Surrogate-model predictions

Q: What does ML-HSE06 give for Si occupying one O site adjacent to one O atom in an interstitial position in monoclinic ZrO2 in P21/c (remark: shallow levels aren't counted)?
A: The 0/-2 thermodynamic level below the CBM is 1.54 eV.

Q: What does estimated HSE06 give for Ge on Ga's site next to N on As's site in zinc-blende GaAs?
A: The neutral complex dissociation energy is 0.06 eV.

Q: What does surrogate HSE06 give for one Al atom in place of a host B atom paired with substitutional Zn on the B site at nearest-neighbour distance in h-BN in P63/mmc?
A: The binding energy (Fermi level at mid-gap) is -0.05 eV.

Q: What does estimated HSE06 give for the F_O-O_N pair in orthorhombic Si2N2O?
A: The binding energy (positive if they attract) (Fermi level at mid-gap) is 0.56 eV.